Within ML-r2SCAN on a learned potential's paths, Ge migration by the vacancy mechanism in Ba3Ge4Te (Pnma) (charge: 2, path: the easiest) is found to have an E<sub>mig</sub> of 1.21 eV.

O<sub>i</sub> migration in BeO (Fm-3m) (path: the easiest) was studied in ML-r2SCAN on a learned potential's paths, where its E<sub>mig</sub> equals 0.56 eV.

Within ML-HSE06 on a learned potential's paths, zinc vacancy migration in Zn<sub>3</sub>P<sub>2</sub>O<sub>8</sub> (Cmce) (ion charge: 2, path: the easiest) is found to have an E<sub>mig</sub> of 0.71 eV.

Zinc vacancy migration in ZnSnSb<sub>2</sub> (I-42d) (ion charge: 2, path: the easiest) was studied in ML-HSE06 on a learned potential's paths, where its E<sub>mig</sub> equals 1.52 eV.

Within ML-r2SCAN on a learned potential's paths, carbon vacancy migration in Sc<sub>2</sub>HfAlC (P4/mmm) (path: the easiest) is found to have an E<sub>mig</sub> of 3.96 eV.

Within ML-r2SCAN on a learned potential's paths, In<sub>i</sub> migration in CaPdIn<sub>4</sub> (Pmma) (path: the easiest) is found to have an E<sub>mig</sub> of 0.18 eV.

Within ML-r2SCAN+rVV10 on a learned potential's paths, tantalum vacancy migration in Pt<sub>5</sub>PdTa<sub>12</sub> (C2/m) (path: the easiest) is found to have an E<sub>mig</sub> of 1.53 eV.

Within ML-r2SCAN on a learned potential's paths, rhenium vacancy migration in Re<sub>5</sub>Si<sub>3</sub> (P6<sub>3</sub>/mcm) (path: the easiest) is found to have an E<sub>mig</sub> of 2.78 eV.